Please note that all values here are machine-learned estimates of the indicated method's results, not actual calculations or measurements. Some random noise has been added.

Note that the surrogate DFT-HSE06 binding energy (positive if they attract) (between neutral defects) for a pair made of an Au interstitial and a Nb interstitial (Au_i–Nb_i) in diamond cubic silicon is 1.0 eV.
When the Se-on-Si substitution placed at the Zr3Cu4Si2 (relaxed from COD 1539121)-on-Si(110) interface (remark: an idealized interface) is treated with surrogate DFT-r2SCAN, the segregation energy (best interface site versus semiconductor bulk, negative values favour pile-up) is -2.7 eV.
Going by surrogate DFT-r2SCAN, the relaxed work of separation (impurity left on the energetically preferred surface) for the Cu(001)-on-N-terminated tungsten carbide-type TaN(10-12) interface carrying C at a dose of 2.2e14 cm^-2 (remark: not checked against measurements) should be about 1.6 J m-2.
Result for substitutional As on the Ge site at the plane of contact between V3Ge (relaxed from COD 1538974) and Ge(110) (remark: an idealized interface), surrogate DFT-r2SCAN level, segregation energy (minimum dopant energy over interface sites minus its energy within the semiconductor): -1.60 eV.
For the F interstitial at the boundary between Si(001) and a film of a-CaO (remark: an idealized interface; a learned potential made the glass), surrogate DFT-r2SCAN gives the segregation energy as -1.23 eV.
The table lists the surrogate DFT-r2SCAN segregation energy (minimum dopant energy over interface sites minus its energy within the semiconductor) for substitutional Al on the Si site at the boundary between Si(111) and a film of Ta2Ni (remark: an idealized interface) as -1.13 eV.
The surrogate DFT-HSE06 prediction for the binding energy E$_{b}$ for neutral defects (positive = bound) of a carbon substitutional on sulfur complexed with the nickel interstitial in zincblende ZnS (No. 216) is about 4.3 eV.
For a P-for-Zn substitution next to a Nb interstitial defect in zinc-blende ZnSe, we find the surrogate DFT-HSE06 binding energy Eb for neutral pair from neutral constituents (isolated defects minus complex) to be 3.25 eV.
With surrogate DFT-HSE06, the binding energy (positive if they attract) (between neutral defects) for a pair made of a barium substitutional on silicon and a vanadium substitutional on silicon in zinc-blende Si₀.₅Ge₀.₅ (chemically ordered alloy) is about 1.8 eV.
Surrogate DFT-HSE06 binding energy E_b for neutral pair from neutral constituents (positive means attraction) for Ca on W's site next to Ru on W's site in 2H-WSe2 (P63/mmc): 1.2 eV.
Within the surrogate DFT-r2SCAN approximation, the segregation energy (negative when the best interface site is more stable than a site inside the semiconductor) for an interstitial Ag atom at the interface of VPt2 on Si(110) (remark: an idealized interface) takes the value -2.1 eV.
The surrogate DFT-r2SCAN data give the segregation energy (dopant energy at the best interface site minus that inside the semiconductor) for ZrGe on Si(001) with P occupying one Si site at the interface (remark: an idealized interface) as about -1.2 eV.
Q: What is the surrogate DFT-HSE06 trap binding energy (last interstitial only, all species neutral, positive if trapped) for the defect in diamond-cubic Ge (Fd-3m) made by adding an extra Mo atom between lattice sites to the AsV complex? A: 3.34 eV.
The surrogate DFT-r2SCAN data give the segregation energy (negative when the best interface site is more stable than a site inside the semiconductor) for the N_Si substitutional defect at the interface of Be on Si(110) (remark: an idealized interface) as -2.8 eV.
Surrogate DFT-HSE06 puts the interstitial-to-cluster binding energy for diamond cubic Si containing a single Na interstitial attached to the vacancy-centred P3V cluster (remark: all defects neutral) at 3.19 eV.
Next is the Ni-La pair (Ni_i–La_Si) in silicon, where surrogate DFT-HSE06 puts the complex binding energy (positive if bound) for neutral pair from neutral constituents at 2.03 eV.
The predicted relaxed separation work (lower of the values for leaving the impurity on the film or on the substrate) for the Pb(001)/B-terminated NbB2(0001) interface after the addition of 14.0 atoms/nm² of Cl (remark: this method has passed no lab check, and failed one on pairs that react), using surrogate r²SCAN+rVV10, is about 0.5 J m-2.
